| Formula | Symmetry | Functional | Index of refraction |
|---|---|---|---|
| Y2Ge2O7 | P21/c, monoclinic | ML-HSE06 | 1.78 |
| Cs2Tl8Ga10HfGe9O40 | P-4, tetragonal | ML-HSE06, of the electrons alone, at long wavelengths | 1.78 |